Estimates, from a fitted model

For each compound: ML-estimated high-frequency dielectric constant; ML-estimated mean atomic volume [Å³ per atom]; ML-estimated Debye temperature [K]
Co1 Eu1 O3: 7.3 10.8 440
N1 Sb1: 10 16.9 300
Fe1 In2 O4 (Fd-3m): 4.1 12.6 410
Br2 Li1 Lu1 S1: 4.0 24 200
Al3 Na1 Se5: 4.7 25 220
Al0.86In0.14N: 4.4 11.1 780
Al0.12Ga0.38In0.5P0.6Sb0.4: 11 26 290
Sr2CGeN4: 3.8 15.6 320
Dy6 Mo2 O15: 4.5 12.9 400